Surrogate-model predictions

ML-estimated r2SCAN+rVV10 run on TiSe2(0001) on ZrTe5(010) finished: work of separation = 0.2 J/m²
ML-estimated r2SCAN+rVV10 run on PrCd(100) on SrAgP(10-10) (remark: this method failed a lab check: work of separation) finished: work of separation = 1.5 J/m²
ML-estimated r2SCAN+rVV10 run on I4/mmm Y2BiO2(103) on P6322 Ni3N(10-11) finished: work of separation = 2.3 J/m²
ML-estimated r2SCAN+rVV10 run on Cu3Sn(100) on Mo5Si3(101) finished: work of separation = 3.1 J/m²
ML-estimated r2SCAN+rVV10 run on Mg2Sn(110) on RbSmSe2(10-14) finished: work of separation = 0.7 J/m²
ML-estimated r2SCAN+rVV10 run on cubic LaAlO3(110) on Ho2O3(110) finished: work of separation = 1.9 J/m²
ML-estimated r2SCAN+rVV10 run on Cmcm HfGe2(001) on P63/mmc Cd(0001) finished: work of separation = 1.3 J/m²
ML-estimated r2SCAN+rVV10 run on TaB2(0001) on GdTaO4(001) (remark: this method failed a lab check: work of separation) finished: work of separation = 2 J/m²
ML-estimated r2SCAN+rVV10 run on Cmme Pb2OClF(010) on Amm2 KNbO3(100) finished: work of separation = 0.4 J/m²
ML-estimated r2SCAN+rVV10 run on Pca21 ZrO2(110) on I-43d Bi4Si3O12(110) finished: work of separation = 1.5 J/m²
ML-estimated r2SCAN+rVV10 run on Os(0001) coating on B2O3(01−11) (remark: this method failed a lab check: a work of adhesion's change between two substrates) finished: work of separation = 0.5 J/m²
ML-estimated r2SCAN+rVV10 run on MoSi2(001) on BeAl2O4(010) (remark: this method failed a lab check: work of separation) finished: work of separation = 1.6 J/m²
ML-estimated r2SCAN+rVV10 run on Pb(111) coating on W2C(101) (remark: this method has passed no lab check, and failed one on pairs that react) finished: work of separation = 2.2 J/m²
ML-estimated r2SCAN+rVV10 run on Pb(001) coating on LaInO3(100) (remark: this method failed a lab check: a work of adhesion's change between two substrates) finished: work of separation = 0.6 J/m²
ML-estimated r2SCAN+rVV10 run on P-62m TaN(10-10) on Pnnm FeAs2(001) (remark: this method failed a lab check: work of separation) finished: work of separation = 3.5 J/m²
ML-estimated r2SCAN+rVV10 run on CoAl(110) coating on LaPO4(010) (remark: this method failed a lab check: a work of adhesion's change between two substrates) finished: work of separation = 0.6 J/m²
ML-estimated r2SCAN+rVV10 run on I4/mcm CuAl2(101) on R-3m Bi2Te3(0001) (remark: this method failed a lab check: work of separation) finished: work of separation = 0.6 J/m²
ML-estimated r2SCAN+rVV10 run on MnBi(10-10) on Sc3InN(100) finished: work of separation = 1.5 J/m²
ML-estimated r2SCAN+rVV10 run on Ba2ZrS4(001) on Zr3GeO8(001) finished: work of separation = 0.9 J/m²
ML-estimated r2SCAN+rVV10 run on Bi(0001) on MgH2(101) (remark: this method failed a lab check: work of separation) finished: work of separation = 0.3 J/m²
ML-estimated r2SCAN+rVV10 run on Tm(0001) on TiIr3(111) finished: work of separation = 4.4 J/m²
ML-estimated r2SCAN+rVV10 run on MgTiO3(0001) on CaCd2As2(0001) finished: work of separation = 0.8 J/m²
ML-estimated r2SCAN+rVV10 run on MnIr(112) on BaPd(010) finished: work of separation = 2 J/m²
ML-estimated r2SCAN+rVV10 run on Ta(110) on BaSnF6(11-20) (remark: this method failed a lab check: work of separation) finished: work of separation = 2.6 J/m²
ML-estimated r2SCAN+rVV10 run on Sr2Nb2O7(010) on Ba2ZnO3(001) finished: work of separation = 0.7 J/m²
ML-estimated r2SCAN+rVV10 run on NbIr3(110) on Ir3Si(001) finished: work of separation = 5.4 J/m²
ML-estimated r2SCAN+rVV10 run on TiAl(101) coating on TaN-terminated ε-TaN-structured TaN(11−21) (remark: this method has passed no lab check, and failed one on pairs that react) finished: work of separation = 3.2 J/m²
ML-estimated r2SCAN+rVV10 run on NiAl(110) on MnAl(001) finished: work of separation = 3.4 J/m²
ML-estimated r2SCAN+rVV10 run on ZnAl2O4(110) on LaLuO3(100) finished: work of separation = 2.8 J/m²
ML-estimated r2SCAN+rVV10 run on Cu(001) coating on Ga-terminated Ti2GaC(0001) (remark: this method has passed no lab check, and failed one on pairs that react) finished: work of separation = 3.2 J/m²
ML-estimated r2SCAN+rVV10 run on Mg(0001) on tetragonal ZrO2(101) (remark: this method failed a lab check: work of separation) finished: work of separation = 0.8 J/m²
ML-estimated r2SCAN+rVV10 run on TaMoN(001) on SiC2N4(100) (remark: this method failed a lab check: work of separation) finished: work of separation = 1.3 J/m²